At the ML-r2SCAN+rVV10 with HSE06 band edges level, the interface between Ni(001) and CeO$_2$(110) shows an electron barrier of 0.87 eV.

According to ML-r2SCAN+rVV10 with HSE06 band edges, Cr(110) on Zr-ended CaZrO3(010) (orthorhombic perovskite structure) has an electron barrier of 1.64 eV.

At the ML-r2SCAN+rVV10 with HSE06 band edges level, the interface between Cd(0001) and BeO(10−10) shows an electron barrier of 4.84 eV.

At the ML-r2SCAN+rVV10 with HSE06 band edges level, Cu(001) on KMgF3(110) (cubic perovskite structure) shows an electron barrier of 3.31 eV.